Surrogate-model predictions

## 4H-silicon carbide, pair made of vanadium at an interstitial site and a C antisite on the Si site
ML-HSE06 results
complex binding energy for EF at the VBM (positive means attraction): 2 eV

## m-HfO2, C at a Hf site next to interstitial Li
ML-estimated HSE06 results
binding energy (positive if they attract) (between neutral defects): 2.8 eV